Learned estimates of DFT results for real and hypothetical materials:

When ordered Zr0.2Ti0.8Pd [P4/mmm] is calculated with ML-r²SCAN, the shear sound velocity is 2.46 km/s.

We ran ML-r2SCAN and r2SCAN+rVV10 on Sr2MgSiGe2Se10 [Cmce] and found that its below-gap reflectance is 0.187.

We ran ML-r2SCAN+rVV10 on Au (111) bonded to GeO2 (101) (rutile type) and found that its interfacial distance is 2.28 angstrom.

When TlBCF6 [Cc] is calculated with ML-r²SCAN, the atomisation energy per atom is 4.67 eV per atom.

We ran ML-r2SCAN+rVV10 shifted to the HSE06 gap on C12H9BrN4O3 [Cmm2] and found that its refractive index at a wavelength of 589 nm is 1.97.

When H23C10N21ClO16 [P-43m] is calculated with ML-r2SCAN+SOC, the r2SCAN+SOC band gap is 0.87 eV.

We ran ML-r²SCAN on CaLa8Eu3Ni12Sb16 [P-4m2] and found that its ε_2 at 1.5 eV excluding the intraband (Drude) term is 15.9.

We ran ML-HSEsol on Cs4LaSc3As8S28 [C2] and found that its estimated band-gap energy (incl. SOC) is 2.91 eV.

We ran ML-r2SCAN+U on CaCrTeO6 [P312] and found that its saturation magnetisation μ_0M_s is 0.039 T.

We ran ML-r2SCAN+rVV10 on RbNbBr3Cl3 [R3m] (at 300 kelvin) and found that its median phonon mean free path for heat conduction is 3.26 nm.

We ran ML-r²SCAN on UCuIn [Imma] and found that its ε_2 at 0.75 eV excluding the intraband (Drude) term is 53.

We ran ML-r²SCAN on Ba2CaMgAl2Cl14 [C2/c] and found that its valence-band Fröhlich constant is 12.0.

We ran ML-r2SCAN shifted to the HSE06 gap on Ta2Pd3Se8 [Pbam] and found that its 589 nm birefringence is 0.46.

We ran ML-r2SCAN+U+rVV10 on Be15NiO16 [P1] and found that its splitting between the lowest and second-lowest conduction bands is 1.22 eV.

When Ca3MnCu2Mo2O12 [P21/c] is calculated with ML-r²SCAN, the volume scaling exponent of the magnetic moment is 0.18.

We ran ML-r2SCAN with HSE06 band edges on a Si dopant on a Ga site in GaN [P6_3mc] (under the most favorable growth conditions for the defect) (remark: further charges may be stable) and found that its defect formation energy at the valence band maximum (q = +1) is -2.19 eV.

We ran ML-r²SCAN on Sr2Cd(BO3)2 [C2/m] and found that its sum of IR intensities is 7657 km/mol.

We ran ML-r²SCAN on K6Na3LiReF14 [Pna21] and found that its atomic volume is 15.1 Å³/atom.

When KMnS2 [R-3m] is calculated with ML-r²SCAN, the saturation magnetisation μ_0M_s is 0.512 T.

When a neutral missing Ge atom in ordered Sn0.75Ge0.25 [I-4] (under germanium-rich conditions) is calculated with ML-r²SCAN, the formation energy before geometry optimization is 2.18 eV.

We ran ML-r²SCAN on a neutral Ni vacancy in NiPdZn2 [P21/m] (Ni-rich) and found that its formation energy before geometry optimization is 0.97 eV.

When LuBi15Zr8O40 [Pmm2] is calculated with ML-r²SCAN, the stiffness coefficient c13 is 58 GPa.

When Ca2Pd [C2/m] is calculated with ML-r2SCAN+rVV10, the root mean square (RMS) electron velocity on the Fermi surface is 4.93 ×10⁵ m/s.

We ran ML-r²SCAN on Sc2Ni8P [Amm2] and found that its largest principal plasma frequency is 3.42 eV.